Estimates, from a fitted model

Each compound, then its ML-estimated rigidity [gigapascals]
Ba5SnCl6O4 = 20
Co2GeNa5P5 = 20
MnNb [No. 221] = 90
Nd2SrFe2O7 = 74
Zr0.95Au0.05 [No. 194] = 29
NaScTi2SiO8 = 58
AgCl4GaO12 = 11
Ti6CeSiC4 = 120
DyK3S6Y2 = 30
Ba0.42Ni4Sb4.9Sn7.1 = 43
K4O6S2Te = 14
CaFe4O9 = 50
CoO12P3SnSr = 45
I2O7Se = 15
I5Sb = 5.2
Mn0.74Zn0.1386Hg0.0414Cd0.08Al2O4 = 80